an ML model of a dielectric-dependent hybrid with spin–orbit coupling predicts that Ba0.5Pb0.5HfO3/La0.5Bi0.5LuO3 on LaSc0.25In0.75O3(001) (remark: this method failed a lab check) has a conduction band discontinuity ΔE_c (positive if higher in La0.5Bi0.5LuO3) of 0.12 eV.

an ML model of a dielectric-dependent hybrid with spin–orbit coupling gives the KSb0.5Ta0.5O3/LaScO3 heterojunction, strained to BaZr0.5Ti0.5O3 (001) (remark: this method failed a lab check) a conduction band discontinuity ΔE_c (positive if higher in LaScO3) of 1.89 eV.

an ML model of a dielectric-dependent hybrid with spin–orbit coupling gives the LaScO3/Pb0.5Sr0.5HfO3 heterojunction, strained to PbSnO3 (001) (remark: this method failed a lab check) a conduction band discontinuity ΔE_c (positive if higher in Sr0.5Pb0.5HfO3) of -1.19 eV.

an ML model of a dielectric-dependent hybrid with spin–orbit coupling gives the PbTi0.75Zr0.25O3/Ba0.5Ca0.5Hf0.75Ti0.25O3 heterojunction, strained to GdScO3 (001) (remark: this method failed a lab check) a conduction band discontinuity ΔE_c (positive if higher in Ba0.5Ca0.5Hf0.75Ti0.25O3) of 0.92 eV.

an ML model of a dielectric-dependent hybrid with spin–orbit coupling gives β-Al1.5In0.5O3/β-AlIn0.25Ga0.75O3 on β-Al0.75In0.5Ga0.75O3(001) (remark: this method failed a lab check) a conduction band discontinuity ΔE_c (positive if higher in β-AlIn0.25Ga0.75O3) of -0.30 eV.

an ML model of a dielectric-dependent hybrid with spin–orbit coupling gives the β-AlGa0.75In0.25O3/β-AlGa0.5In0.5O3 heterojunction, strained to β-Al0.75In0.5Ga0.75O3 (010) (remark: this method failed a lab check) a conduction band discontinuity ΔE_c (positive if higher in β-AlIn0.5Ga0.5O3) of -0.51 eV.

an ML model of a dielectric-dependent hybrid with spin–orbit coupling predicts that the β-Al0.25In0.5Ga1.25O3/β-In0.5Al0.5GaO3 heterojunction, strained to β-In0.25Ga1.75O3 (010) (remark: this method failed a lab check) has a conduction band discontinuity ΔE_c (positive if higher in β-Al0.5In0.5GaO3) of 0.19 eV.

an ML model of a dielectric-dependent hybrid with spin–orbit coupling predicts that LaAl0.25Sc0.75O3/PbTiO3 on K0.5Ag0.5Ta0.25Nb0.75O3(001) (remark: this method failed a lab check) has a conduction band discontinuity ΔE_c (positive if higher in PbTiO3) of -2.84 eV.

an ML model of a dielectric-dependent hybrid with spin–orbit coupling predicts that the PbTi0.25Zr0.75O3/KSb0.75Nb0.25O3 heterojunction, strained to NdScO3 (001) (remark: this method failed a lab check) has a conduction band discontinuity ΔE_c (positive if higher in KNb0.25Sb0.75O3) of -1.70 eV.

an ML model of a dielectric-dependent hybrid with spin–orbit coupling gives BiScO3/PbSnO3 on PbHfO3(001) (remark: this method failed a lab check) a conduction band discontinuity ΔE_c (positive if higher in PbSnO3) of -0.49 eV.

an ML model of a dielectric-dependent hybrid with spin–orbit coupling gives the β-AlGaO3/β-In0.5Al1.5O3 heterojunction, strained to β-AlIn0.5Ga0.5O3 (−201) (remark: this method failed a lab check) a conduction band discontinuity ΔE_c (positive if higher in β-Al1.5In0.5O3) of 0.24 eV.

an ML model of a dielectric-dependent hybrid with spin–orbit coupling predicts that the Ag0.5K0.5NbO3/Pb0.5Sr0.5HfO3 heterojunction, strained to K0.5Na0.5Ta0.75Nb0.25O3 (001) (remark: this method failed a lab check) has a conduction band discontinuity ΔE_c (positive if higher in Sr0.5Pb0.5HfO3) of 1.71 eV.